{"compound": "NiSi(001) (Pnma)/TiW(110) (Fd-3m) [bcc (110)] interface", "method": "ML-r2SCAN+rVV10", "remark": "this method failed a lab check", "work of separation (WoS) [J/m2]": 4.34}
{"compound": "rutile-structured SiO2(110)/Cu3Au(111) interface", "method": "ML-r2SCAN+rVV10", "remark": "this method failed a lab check", "interfacial cleavage energy [J/m2]": 0.80}
{"compound": "monolayer BiOI on ZrSiS", "method": "ML-r2SCAN+rVV10", "work of separation without relaxation [J/m2]": 0.25}
{"compound": "CaO2H2(0001) (P-3m1)/Cu(100) (Fm-3m) interface, fit 3", "method": "ML-r2SCAN+rVV10", "remark": "this method failed a lab check", "work of separation (WoS) [J/m2]": 0.54}
{"compound": "Al (aluminum)", "system": "dilute In impurity", "method": "ML-DFT (r2SCAN)", "solution energy E_sol (elemental solute reference) [eV]": 0.82}
{"compound": "TiGa3/diamond(100) contact", "method": "ML-r2SCAN with HSE06 band edges", "remark": "this method failed a lab check", "n-type SBH [eV]": 3.95}
{"compound": "La2RbCsO4(010)", "space_group": "Pc, #7", "method": "ML-r2SCAN+rVV10", "IP [eV]": 2.99}
{"compound": "MoO2(010) (P21/c) deposited on SrBi2O4(100) (C2/m)", "method": "ML-r2SCAN+rVV10 with HSE06 band edges", "remark": "this method failed a lab check", "n-type SBH [eV]": 2.79}
{"compound": "RhBi on β-Ga2O3(100)", "method": "ML-DFT (r2SCAN)", "interfacial energy [J/m2]": 1.12}
{"compound": "CsGaBP2O9H", "space_group": "P21/c, #14", "method": "ML-HSE06, on the structure from r2SCAN", "ion-clamped dielectric constant from the HSE06 hybrid functional": 2.48}
{"compound": "La4TlPo2Bi2Pb(10-10)", "space_group": "P-3m1, #164", "method": "ML-r2SCAN+rVV10", "surface formation energy [J/m2]": 0.79}
{"compound": "KLi2Ti4Si8O24", "space_group": "P-1", "method": "ML-DFT (r2SCAN)", "predicted bandgap [eV]": 0.04}
{"compound": "amorphous Ge13Sb24Se56Te7", "method": "ML-r2SCAN+D3", "remark": "a learned potential made the glass", "E_form [eV per atom]": -0.17}
{"compound": "a-Zr50N50", "method": "ML-DFT (r2SCAN)", "remark": "a learned potential made the glass", "E_form [eV per atom]": -1.57}
{"compound": "Ag3Sb/AlGaSb2(110) contact", "method": "ML-r2SCAN with HSE06 band edges", "remark": "this method failed a lab check", "n-type SBH [eV]": 0.57}
{"compound": "NiY3SiS7", "space_group": "P1, #1", "method": "ML-DFT (r2SCAN)", "shear modulus μ [GPa]": 35.4}